# ML estimates

[an ML model of a dielectric-dependent hybrid+SOC] KNbO₃–LaLuO₃ heterointerface grown on K₀.₅Ag₀.₅TaO₃(001) (remark: this method failed a lab check): valence band offset (first layer relative to the second layer) = -0.38 eV
[an ML model of a dielectric-dependent hybrid+SOC] BiYO₃–Pb₀.₅Ba₀.₅SnO₃ heterointerface grown on SrHf₀.₅Ti₀.₅O₃(001) (remark: this method failed a lab check): valence band offset (first layer relative to the second layer) = 1.12 eV
[an ML model of a dielectric-dependent hybrid+SOC] KTaO₃–NaNbO₃ heterointerface grown on CaTiO₃(001) (remark: this method failed a lab check): valence band offset (first layer relative to the second layer) = -0.04 eV
[an ML model of a dielectric-dependent hybrid+SOC] KNbO₃–CaSn₀.₅Zr₀.₅O₃ heterointerface grown on YInO₃(001) (remark: this method failed a lab check): valence band offset (first layer relative to the second layer) = 0.75 eV
[an ML model of a dielectric-dependent hybrid+SOC] β-Ga₁.₅Al₀.₅O₃–β-Al₀.₇₅In₀.₅Ga₀.₇₅O₃ heterointerface grown on β-Al₀.₂₅In₀.₂₅Ga₁.₅O₃(010) (remark: this method failed a lab check): valence band offset (first layer relative to the second layer) = 0.06 eV
[an ML model of a dielectric-dependent hybrid+SOC] β-AlGa₀.₇₅In₀.₂₅O₃–β-Ga₁.₇₅In₀.₂₅O₃ heterointerface grown on β-Al₀.₇₅Ga₁.₂₅O₃(001) (remark: this method failed a lab check): valence band offset (first layer relative to the second layer) = -0.16 eV
[an ML model of a dielectric-dependent hybrid+SOC] BaTiO₃–La₀.₅Bi₀.₅Al₀.₂₅Sc₀.₇₅O₃ heterointerface grown on PbSnO₃(001) (remark: this method failed a lab check): valence band offset (first layer relative to the second layer) = -0.42 eV
[an ML model of a dielectric-dependent hybrid+SOC] Pb₀.₅Sr₀.₅HfO₃–KTaO₃ heterointerface grown on SrHfO₃(001) (remark: this method failed a lab check): valence band offset (first layer relative to the second layer) = 0.71 eV
[an ML model of a dielectric-dependent hybrid+SOC] LaAlO₃–Bi₀.₅La₀.₅ScO₃ heterointerface grown on LaAlO₃(001) (remark: this method failed a lab check): valence band offset (first layer relative to the second layer) = -1.15 eV
[an ML model of a dielectric-dependent hybrid+SOC] AgNbO₃–BiSc₀.₇₅Ga₀.₂₅O₃ heterointerface grown on Ba₀.₅Ca₀.₅SnO₃(001) (remark: this method failed a lab check): valence band offset (first layer relative to the second layer) = 0.00 eV
[an ML model of a dielectric-dependent hybrid+SOC] Ca₀.₅Sr₀.₅SnO₃–BiInO₃ heterointerface grown on KNbO₃(001) (remark: this method failed a lab check): valence band offset (first layer relative to the second layer) = -1.57 eV
[an ML model of a dielectric-dependent hybrid+SOC] β-AlIn0.5Ga0.5O3/β-Al1.25In0.25Ga0.5O3 on β-Al0.5In0.25Ga1.25O3(001) (remark: this method failed a lab check): valence band offset (first layer relative to the second layer) = 0.24 eV
[an ML model of a dielectric-dependent hybrid+SOC] LaY₀.₇₅Al₀.₂₅O₃–SrTi₀.₅Sn₀.₅O₃ heterointerface grown on Sr₀.₅Pb₀.₅Zr₀.₅Sn₀.₅O₃(001) (remark: this method failed a lab check): valence band offset (first layer relative to the second layer) = 0.18 eV
[an ML model of a dielectric-dependent hybrid+SOC] Pb₀.₅Sr₀.₅SnO₃–SrSn₀.₂₅Hf₀.₇₅O₃ heterointerface grown on LaSc₀.₂₅In₀.₇₅O₃(001) (remark: this method failed a lab check): valence band offset (first layer relative to the second layer) = 0.90 eV
[an ML model of a dielectric-dependent hybrid+SOC] BaTiO₃–NaTaO₃ heterointerface grown on La₀.₅Bi₀.₅Ga₀.₇₅In₀.₂₅O₃(001) (remark: this method failed a lab check): valence band offset (first layer relative to the second layer) = 0.58 eV
[an ML model of a dielectric-dependent hybrid+SOC] β-Al₁.₅In₀.₂₅Ga₀.₂₅O₃–β-Al₀.₅In₀.₂₅Ga₁.₂₅O₃ heterointerface grown on β-Al₁.₂₅In₀.₂₅Ga₀.₅O₃(010) (remark: this method failed a lab check): valence band offset (first layer relative to the second layer) = -0.31 eV
[an ML model of a dielectric-dependent hybrid+SOC] SrTiO₃–LaSc₀.₇₅Al₀.₂₅O₃ heterointerface grown on GdScO₃(001) (remark: this method failed a lab check): valence band offset (first layer relative to the second layer) = 0.30 eV
[an ML model of a dielectric-dependent hybrid+SOC] β-Al₁.₂₅In₀.₂₅Ga₀.₅O₃–β-In₀.₅Al₁.₅O₃ heterointerface grown on β-Ga₂O₃(010) (remark: this method failed a lab check): valence band offset (first layer relative to the second layer) = 0.09 eV
[an ML model of a dielectric-dependent hybrid+SOC] PbTi₀.₅Zr₀.₅O₃–SrHf₀.₂₅Zr₀.₇₅O₃ heterointerface grown on NaTa₀.₂₅Nb₀.₇₅O₃(001) (remark: this method failed a lab check): valence band offset (first layer relative to the second layer) = 1.43 eV
[an ML model of a dielectric-dependent hybrid+SOC] SrZrO₃–PbTiO₃ heterointerface grown on SrZr₀.₅Ti₀.₅O₃(001) (remark: this method failed a lab check): valence band offset (first layer relative to the second layer) = -1.59 eV
[an ML model of a dielectric-dependent hybrid+SOC] Sr₀.₅Pb₀.₅Hf₀.₂₅Ti₀.₇₅O₃–KTaO₃ heterointerface grown on PbZr₀.₅Sn₀.₅O₃(001) (remark: this method failed a lab check): valence band offset (first layer relative to the second layer) = 0.73 eV
[an ML model of a dielectric-dependent hybrid+SOC] LaScO₃–LaLuO₃ heterointerface grown on AgTa₀.₂₅Nb₀.₇₅O₃(001) (remark: this method failed a lab check): valence band offset (first layer relative to the second layer) = -0.41 eV
[an ML model of a dielectric-dependent hybrid+SOC] LaAlO₃–SrSn₀.₅Hf₀.₅O₃ heterointerface grown on SrTiO₃(001) (remark: this method failed a lab check): valence band offset (first layer relative to the second layer) = 0.69 eV
[an ML model of a dielectric-dependent hybrid+SOC] PbTiO₃–PbGe₀.₇₅Ti₀.₂₅O₃ heterointerface grown on CaTiO₃(001) (remark: this method failed a lab check): valence band offset (first layer relative to the second layer) = 0.29 eV